Rough figures, taken from calculations and perturbed at random.

Estimated grain boundary segregation free energy for Li in Cu at 800 K (approximate DFT-r2SCAN): -0.3 eV.
The value we adopt for the approximate DFT-r2SCAN grain boundary segregation free energy of Cu with Rh in solid solution (750 K) is about 0.03 eV.
Result for Ta with P in solid solution (450 K), approximate DFT-r2SCAN level, grain boundary segregation free energy: about -2.0 eV.
Property: grain boundary segregation free energy; system: C in Au at 500 K; approximate DFT-r2SCAN value: -0.28 eV.
For W with Br in solid solution (900 K), the approximate DFT-r2SCAN grain boundary segregation free energy is -1.73 eV.
Based on approximate DFT-r2SCAN, the grain boundary segregation free energy for Ge in Ir at 600 K is estimated at about -1.07 eV.
Approximate DFT-r2SCAN | Cu with F in solid solution (450 K) | grain boundary segregation free energy | -1.01 eV
This section concerns H-doped hcp-Co at 550 K, whose grain boundary segregation free energy in approximate DFT-r2SCAN is about 0.20 eV.
For a system consisting of Pd with Bi in solid solution (700 K), the approximate DFT-r2SCAN grain boundary segregation free energy is -0.41 eV.
For the grain boundary segregation free energy for Ta with N in solid solution (600 K), the approximate DFT-r2SCAN value is about -0.67 eV.
Estimated grain boundary segregation free energy for Au with Re in solid solution (400 K) (approximate DFT-r2SCAN): about -0.1 eV.
For a system consisting of vanadium in Al at 850 K, the approximate DFT-r2SCAN grain boundary segregation free energy is about -0.17 eV.
The approximate DFT-r2SCAN functional places the grain boundary segregation free energy for Mo in Ir at 600 K at -0.17 eV.
Estimated grain boundary segregation free energy for H in Co at 550 K (approximate DFT-r2SCAN): -0.08 eV.
